Output of a DFT surrogate (not calculations).

According to ML-r²SCAN, Fe₄ReSi₃NiAu (No. 6) has an absorption of a small sphere in water (400 to 700 nm) of 13.2 μm²/μm³.
At the ML-r²SCAN level, CoRhIrGa (F-43m) shows an absorption of a small sphere in water (400 to 700 nm) of 11.1 μm²/μm³.
At the ML-r²SCAN level, Dy₃Mg₃CoZn₂ (No. 189) shows an absorption of a small sphere in water (400 to 700 nm) of 21.6 μm²/μm³.
At the ML-r²SCAN level, Nd₂PdPb (No. 14) shows an absorption of a small sphere in water (400 to 700 nm) of 17.0 μm²/μm³.